Properties predicted by machine learning for possibly hypothetical materials (not calculations)

ML-r2SCAN+rVV10 run on Ti-ended Ti3AlC2(0001) (312 MAX structure)–Al3Sc(111) interface (remark: this method failed a lab check) finished: equilibrium contact angle = 0 °
ML-DFT (r2SCAN) run on Ni3K2F8 (C2/m) finished: θ_D = 311 K
ML-r2SCAN shifted to the HSE06 gap run on PtCaSeO6 (P312) finished: α at 589 nm (direct transitions only) = 0.0 per μm
ML-DFT (r2SCAN) run on K2PO3F (Pnma) finished: E_ZPE = 68.9 meV/atom